To the reader: each result here is what a machine-learned model estimates the named functional would give, not a calculation or measurement. Some random noise has been added.

For reference, the ML-estimated HSE06 neutral-pair binding energy for one vanadium atom in an interstitial position and the Ag_i defect on neighbouring sites in bulk hexagonal BN is 1.5 eV.
For the complex binding energy (sum of the two neutral formation energies minus that of the neutral pair) of Mg on the In sublattice immediately neighbouring Si occupying one P site in InP, ML-estimated HSE06 yields about -0.2 eV.
What does ML-estimated HSE06 give for the pair binding energy of the nearest-neighbour configuration of a single Fe interstitial and a single Li interstitial in 4H-SiC (remark: all defects neutral)? 1.42 eV.
Based on ML-estimated HSE06, the pair stabilization energy (energy saved by combining two neutral defects into a neutral complex) for substitutional Cu on the W site paired with a single W interstitial at nearest-neighbour distance in bulk 2H-WS2 is estimated at 6.0 eV.
Property: pair binding energy (neutral charge states, negative if unbound); system: the nearest-neighbour pair of an interstitial Ni atom and Be at a site normally held by B in cubic BN; ML-estimated HSE06 value: 5.8 eV.
The table lists the ML-estimated HSE06 association energy (energy released on pairing, with all species neutral) for the nearest-neighbour configuration of one F atom in place of a host S atom and a single O adatom in monolayer WS2 as 2.1 eV.
ML-estimated HSE06 predicts the pair binding energy (energy of the isolated neutral defects minus that of the neutral pair) for the nearest-neighbour configuration of the Si-on-Zr substitution and Hf at a site normally held by Zr in monoclinic ZrO2 to be 0.3 eV.
Question: For the nearest-neighbour pair of the W monovacancy and the Ca_W substitutional defect in WSe2 (P63/mmc) (remark: all defects neutral), what is the defect-defect binding energy in ML-estimated HSE06? Answer: 0.08 eV.
The short answer is that the ML-estimated HSE06 defect-pair binding energy (all species neutral, positive for attraction) for Na at a site normally held by Ga and Br at a site normally held by As on neighbouring sites in GaAs is 2.8 eV.
Result for the first-neighbour pair formed by an interstitial Cu atom and the Sb-on-Se substitution in WSe2 (P63/mmc), ML-estimated HSE06 level, binding energy (neutral pair relative to its separate neutral parts, positive if bound): 1.40 eV.
Next is a single C atom replacing O next to Mn substituting for Zn in ZnO (P63mc) (remark: all defects neutral), where ML-estimated HSE06 puts the pairwise binding energy at 3.8 eV.
